# Values estimated by a neural network for possibly hypothetical materials

ML-r²SCAN with hybrid band edges predicts that an a-Si₀.₇Ca₀.₃O₁.₇/gallium antimonide stack (remark: a learned potential made the glass; this method failed a lab check) has an electron barrier of 3.27 eV.

ML-r²SCAN with hybrid band edges predicts that an a-B₀.₈Hf₀.₂O₀.₉₇N₀.₄₂/1L molybdenum ditelluride stack (remark: a learned potential made the glass; this method failed a lab check) has an electron barrier of 2.19 eV.

ML-r²SCAN with hybrid band edges gives an a-Pr₀.₅Si₀.₅O₁.₀₇N₀.₄₆/silicon stack (remark: a learned potential made the glass; this method failed a lab check; 4f levels left out) an electron barrier of 1.82 eV.

ML-r²SCAN with hybrid band edges predicts that amorphous Sc0.7Si0.3O1.41N0.16 on GaN (remark: a learned potential made the glass; this method failed a lab check) has an electron barrier of 2.29 eV.